Estimated by a model fitted to DFT

{"compound": "BeO", "space_group": "P63mc", "system": "Ru migration by the interstitial mechanism, wurtzite, charge +1", "method": "ML-estimated HSE06", "migration barrier [eV]": 1.47}
{"compound": "cubic BN", "system": "interstitially diffusing Ge carrying total charge 0", "method": "ML-HSE06", "kinetic barrier to long-range diffusion [eV]": 1.54}
{"compound": "ZnS", "system": "+3 state of S-site F with an adjacent S vacancy, zinc-blende", "method": "estimated r2SCAN", "energy barrier for diffusion (excluding formation) [eV]": 1.63}
{"compound": "NiSi", "system": "vacancy-mediated Ca_Ni (V_Ni partner), orthorhombic", "method": "estimated r2SCAN", "energy barrier for diffusion (excluding formation) [eV]": 2.53}
{"compound": "zinc-blende CdTe", "system": "N_Te with a neighbouring V_Te with charge -1", "method": "surrogate r2SCAN", "migration barrier [eV]": 1.87}
{"compound": "ZrO2", "space_group": "P42/nmc", "system": "interstitially diffusing As in the +1 charge state, tetragonal", "method": "ML-predicted r2SCAN", "diffusion barrier [eV]": 1.41}
{"compound": "Al2O3", "system": "0 state of mobile interstitial Cu, corundum", "method": "ML-HSE06", "diffusion barrier [eV]": 1.58}
{"compound": "Ge", "space_group": "Fd-3m", "system": "oxygen migration by the vacancy mechanism, diamond-cubic, on Ge's site, paired with a vacancy of Ge, charge -1", "method": "ML-predicted r2SCAN", "migration barrier [eV]": 1.99}
{"compound": "In2O3", "space_group": "Ia-3", "system": "Fe hopping via vacancies, bixbyite, on In's site, paired with a vacancy of In, charge -1", "method": "ML-estimated HSE06", "migration enthalpy [eV]": 2.32}
{"compound": "zinc-blende InP", "system": "Al_i(+1)", "method": "ML-r2SCAN", "rate-limiting migration barrier [eV]": 1.22}
{"compound": "ZnTe", "space_group": "F-43m", "system": "interstitial Be diffusion, zinc-blende, charge +2", "method": "ML-r2SCAN", "long-range migration barrier [eV]": 0.55}
{"compound": "SnO", "system": "H_i, q = -1, tetragonal", "method": "estimated HSE06", "rate-limiting migration barrier [eV]": 0.5}
{"compound": "rutile SnO2", "system": "interstitial Fe atom in charge state +1", "method": "ML-predicted r2SCAN", "migration enthalpy [eV]": 0.23}
{"compound": "AlAs", "system": "Ta on Al moving with a neighbouring V_Al, q = -1, zinc-blende", "method": "estimated r2SCAN", "kinetic barrier to long-range diffusion [eV]": 2.12}
{"compound": "fluorite-type NiSi2", "system": "vacancy-assisted Ga on Ni sites (with V_Ni)", "method": "ML-r2SCAN", "diffusion barrier [eV]": 3.46}
{"compound": "Y2O3", "space_group": "Ia-3", "system": "B migration by the interstitial mechanism, bixbyite, charge +1", "method": "estimated r2SCAN", "hopping barrier for long-range diffusion [eV]": 1.4}
{"compound": "C", "system": "S substituting C and migrating via a C vacancy in the +2 charge state, diamond-cubic", "method": "estimated HSE06", "migration barrier [eV]": 7.62}
{"compound": "fcc Au", "system": "vacancy-assisted Ta on Au sites (with V_Au)", "method": "ML-r2SCAN", "migration barrier [eV]": 1.02}
{"compound": "HfO2", "system": "interstitially diffusing W, q = +4, polar orthorhombic", "method": "estimated r2SCAN", "long-range migration barrier [eV]": 2.76}
{"compound": "GaP", "space_group": "F-43m", "system": "Hf_int in the +4 charge state, zinc-blende", "method": "ML-r2SCAN", "hopping barrier for long-range diffusion [eV]": 2.39}
{"compound": "Ga2O3", "space_group": "C2/m", "system": "Cr_int [+2], β-phase", "method": "estimated r2SCAN", "diffusion barrier [eV]": 0.53}
{"compound": "rutile GeO2", "system": "interstitial N atoms, q = +2", "method": "ML-r2SCAN", "migration barrier [eV]": 1.19}
{"compound": "CaF2", "system": "F-site Cl with an adjacent F vacancy, q = +1, fluorite-type", "method": "ML-predicted r2SCAN", "hopping barrier for long-range diffusion [eV]": 1.75}
{"compound": "HfZrO4", "space_group": "Pc", "system": "Re interstitial in the +1 charge state, ordered ferroelectric", "method": "surrogate r2SCAN", "migration barrier [eV]": 2.23}